Rough figures, taken from calculations and perturbed at random.

System: Sn-doped a-Ti₀.₆₂Si₀.₃₈/Si contact sample 2 (dopant on Si site 1, layer 1, coordination: 2 Ti + 5 Si); functional: approximate r2SCAN (VASP, unrelaxed, k points: 2, spin orbit: False); segregation energy relative to the bulk: 0.30 eV.
The segregation energy relative to the bulk for sample 1 of the contact of amorphous Co₀.₅₀Si₀.₅₀ on silicon with Si replaced by P at plane 4, site 2 (4 Si neighbours), according to approximate r2SCAN (VASP, relaxed), is about -0.92 eV.
At the approximate r2SCAN (VASP, unrelaxed, k points: 2) level, the segregation energy relative to the bulk for Ga-doped a-Ti₀.₅₀Si₀.₅₀/Si contact sample 14 (dopant on Si site 3, layer 2, coordination: 2 Ti + 4 Si) is about -1.11 eV.
System: sample 3 of the contact of amorphous Ni₀.₅₀Si₀.₅₀ on silicon with Si replaced by In at plane 4, site 4 (4 Si neighbours); functional: approximate r2SCAN (VASP, relaxed, spin orbit: False); segregation energy relative to the bulk: -0.03 eV.
Using approximate HSE06 + spin-orbit coupling, we find that the segregation energy relative to the bulk for the As-for-Si substitution in layer 5 of wide a-Ti₀.₅₀(Si,Ge)0.50/Si₀.₅Ge₀.₅ interface sample 2 (site 1, NN: 1 Ge + 3 Si) is about -0.58 eV.
Entry for sample 1 of the contact of amorphous Ti₀.₅₀Si₀.₅₀ on silicon with Si replaced by Ga at plane 4, site 1 (4 Si neighbours): approximate r2SCAN (VASP, unrelaxed) segregation energy relative to the bulk = about -0.59 eV.
Evaluating the segregation energy relative to the bulk for a-Ti₀.₆₂(Si,Ge)0.38/Si₀.₅Ge₀.₅ (contact sample 1, dopant: B on Ge, plane 2, site 2, NN: 2 Ge, 2 Si) with approximate HSE06 + spin-orbit coupling gives -0.34 eV.
Property: segregation energy relative to the bulk; system: boron incorporated in the film on the silicon site surrounded by 7 titanium and 2 silicon atoms (site 11) in sample 8 of silicon contacted with amorphous Ti₀.₅₀Si₀.₅₀; approximate r2SCAN (VASP, relaxed, force limit: 0.01) value: about -0.5 eV.
